Estimates, from a fitted model

Columns: ML-estimated energy gap [electronvolts]; ML-estimated Youngs modulus [gigapascals]
Ag₀.₀₂Cu₁.₉₈GeTe₃ [Imm2] is 0.41 56
SrAl₂SnHg₂S₈ is 2.72 46.8
PbZr0.17Ti0.83O3 is 3.75 109
RbGa3Te5 is 1.46 28.3
AgZn₂GaO₄ is 2.26 81
KAg₂TeSe₆ is 1.57 27.7
Na₂SiAs₂ is 1.56 34.7
CuGa₀.₄Cr₀.₆O₂ is 2.94 156
CaY₂Te₄ is 1.57 50.0
Zn5CoTe8 is 0.89 52
MgSnP₂ is 1.92 74
Na₂Ga₂Pt₀.₉₂Ni₀.₀₈S₆ is 1.95 38.8
NbCu₂.₉₂Cs₀.₀₈Se₄ is 2.20 53
AsPIr is 1.03 296
LiGa₀.₅₃In₀.₄₇Te₂ is 1.82 32.0
PtSe is 0.76 72
NaTa₃(IrO₆)₂ is 1.62 194
Be3Al2Ge0.9Si5.1O18 [P6/mcc] is 8.36 205
NiSe0.3S0.7O3 is 3.66 115
Cs₄Ge₂HgO₇ [Cc] is 3.45 38.1
Mn₀.₈Ba₃.₂InAgSe₆ is 1.94 52
SbH4N0.96B0.04Cl6 is 3.43 12.9
Ca₄.₉Ba₀.₁Ge₃ [I4cm] is 0.94 64
LiGaGe₁.₂₅Sn₀.₇₅Se₆ is 2.26 39.8
RbYSiSe4 is 2.69 32.7
MoAsSe₃ is 1.17 60
NdCN₂F [P2₁/m] is 3.80 106
SrDyBO₄ is 5.91 123
Zn₂.₅₇Be₀.₄₃MoN₄ is 2.52 180
CoZn₂ClO₃ is 2.66 87
Ag₁₂As₄S₁₃ is 2.05 20.2
Sn0.9In0.1S is 1.10 45.5